# Approximate values from a learned model for materials that may not exist (not simulated directly)

ML-r2SCAN+U run on Cr2FeO8Sr (space group C2/m, No. 12) finished: G-modulus = 27.5 GPa
ML-r2SCAN meta-GGA run on O3PrSc (space group Pnma, No. 62), neutral O-site vacancy, O-rich finished: formation energy = 6.96 eV